a-H6N29O8Sc57 (mass density 2.140 g cm⁻³) was studied in ML-r2SCAN+rVV10 (remark: a learned potential made the glass), where its ΔEf equals -1.78 eV/atom.
Within ML-DFT-HSE06, an Al-for-Mg substitution (AlMg) in Ge1 Mg2 Se4 in Pnma (remark: further charges may be stable) is found to have a donor level (0/1+) above Ev of 2.11 eV.
H14C11N5O6 in Pna2_1 (temperature: 300) was studied in ML-DFT-r2SCAN, where its average LTC at room temperature excluding isotope scattering, from r2SCAN Boltzmann transport calculations equals 1.21 W/m·K.
I4/m Nb4N5(001) on Pnma GeSe(100) was studied in ML-r2SCAN+rVV10 with HSE06 band edges (remark: this method failed a lab check), where its Schottky barrier to the conduction band equals 0.20 eV.